These calculated values have been blurred a little, so none is exact

S on C's site next to S on C's site in diamond was studied in approximate HSE06, where its energy released by the reaction S_C(-1) + S_C(-1) → S_C–S_C(-2) equals 2.93 eV. Within approximate HSE06, Mg on Hf's site next to Sr on Hf's site in HfO2 (Pca21) (remark: the host may rearrange around Mg_Hf–Sr_Hf(-2)) is found to have an association energy for Mg_Hf(-2) + Sr_Hf(0) → Mg_Hf–Sr_Hf(-2) of 1.08 eV.